# Surrogate-model predictions (not simulated directly)

[ML-DFT-r2SCAN] orthorhombic Rh3ZnCu (No. 26): mean interband ε2 from 800 to 2500 nm = 75.3
[ML-DFT-r2SCAN] tetragonal LaYS2 (No. 123): mean interband ε2 from 800 to 2500 nm = 0.3
[ML-DFT-r2SCAN] monoclinic CoCuAs6 (No. 12): mean interband ε2 from 800 to 2500 nm = 21.4
[ML-DFT-r2SCAN] tetragonal Nb5Bi2Mo5Pd9 (No. 123): mean interband ε2 from 800 to 2500 nm = 52.2